{"compound": "cubic Sc₃ZrN", "space_group": "No. 221", "method": "ML-r2SCAN meta-GGA", "elastic tensor component C44 [GPa]": 75.5}
{"compound": "YGa4Cu", "space_group": "P-62m", "method": "ML-r2SCAN meta-GGA", "elastic tensor component C44 [GPa]": 38.5}
{"compound": "defect zinc-blende C₃P₄", "method": "ML-r2SCAN meta-GGA", "elastic tensor component C44 [GPa]": 133.6}
{"compound": "tetragonal Ga₂SbAs", "space_group": "No. 115", "method": "ML-r²SCAN+rVV10 and r²SCAN", "elastic tensor component C44 [GPa]": 48.8}
{"compound": "tetragonal Y₄Ru₃Zn", "space_group": "No. 123", "method": "ML-r2SCAN meta-GGA", "elastic tensor component C44 [GPa]": 41.6}
{"compound": "cubic InTaV₄", "space_group": "No. 216", "method": "ML-r2SCAN meta-GGA", "elastic tensor component C44 [GPa]": 40.9}
{"compound": "HfVN2", "space_group": "P63/mmc", "method": "ML-r2SCAN meta-GGA", "elastic tensor component C44 [GPa]": 159.0}
{"compound": "tetragonal AlAsS₄", "space_group": "No. 112", "method": "ML-r²SCAN+rVV10 and r²SCAN", "elastic tensor component C44 [GPa]": 7.1}
{"compound": "tetragonal FePd₃In₄", "space_group": "No. 123", "method": "ML-r2SCAN meta-GGA", "elastic tensor component C44 [GPa]": 58.0}
{"compound": "monoclinic Na₃MoP₃", "space_group": "No. 9", "method": "ML-r2SCAN meta-GGA", "elastic tensor component C44 [GPa]": 15.8}
{"compound": "GeIr2O5", "space_group": "Cc", "method": "ML-r2SCAN meta-GGA", "elastic tensor component C44 [GPa]": 114.2}
{"compound": "tetragonal Sr₃Th₃Cu₃Pd₁₁", "space_group": "No. 129", "method": "ML-r2SCAN meta-GGA", "elastic tensor component C44 [GPa]": 33.5}
{"compound": "tetragonal Cu₂SnSbTeAs", "space_group": "No. 99", "method": "ML-r²SCAN+rVV10", "elastic tensor component C44 [GPa]": 23.8}
{"compound": "orthorhombic HfMnGa₂", "space_group": "No. 62", "method": "ML-r2SCAN meta-GGA", "elastic tensor component C44 [GPa]": 75.3}
{"compound": "orthorhombic AcZn₈Te₆O₃", "space_group": "No. 31", "method": "ML-r2SCAN meta-GGA", "elastic tensor component C44 [GPa]": 21.6}
{"compound": "orthorhombic YSe₃", "space_group": "No. 63", "method": "ML-r²SCAN+rVV10", "elastic tensor component C44 [GPa]": 18.1}